ML-DFT (r2SCAN) predicts that PbPdNd2 (space group P4_2/mnm) has a formation energy of -0.76 eV per atom.

ML-r2SCAN+rVV10 with HSE06 band edges predicts that the tetragonal Th2N2Te (103)/rock-salt NaH (100) heterojunction has a valence offset (film less substrate) of 1.99 eV.

ML-DFT (r2SCAN) gives Ti3AlC2 on GaN(0001) an interface energy of -2.06 J/m².

ML-DFT (r2SCAN) gives the crystalline NbCaN2/Al2O3 interface, with 2 O/nm² at the interface (remark: a learned potential made the glass; this method failed a lab check) an effective work function of 4.09 eV.